Properties predicted by machine learning for possibly hypothetical materials:

We ran ML-r2SCAN+rVV10 on Co6B (Pbcm) and found that its isochoric specific heat at 298 K is 0.42 J/(g K).

When ThNaPO (Cmm2) is calculated with ML-r²SCAN, the isochoric specific heat at 298 K is 0.30 J/(g K).

When YZn5 (P6/mmm) is calculated with ML-r²SCAN, the isochoric specific heat at 298 K is 0.35 J/(g K).

When LaRu2Ag2 (I4/mmm) is calculated with ML-r²SCAN, the isochoric specific heat at 298 K is 0.22 J/(g K).

When Tl2ZnSnTe4 (I-42m) is calculated with ML-r2SCAN+rVV10, the isochoric specific heat at 298 K is 0.18 J/(g K).

When SnSiSe3 (R-3) is calculated with ML-r2SCAN+rVV10, the isochoric specific heat at 298 K is 0.30 J/(g K).

When LaB4O6(OH)2Cl (Cc) is calculated with ML-r2SCAN+U, the isochoric specific heat at 298 K is 0.62 J/(g K).

We ran ML-r2SCAN+U on Be3Fe2SnO9 (P-3m1) and found that its isochoric specific heat at 298 K is 0.63 J/(g K).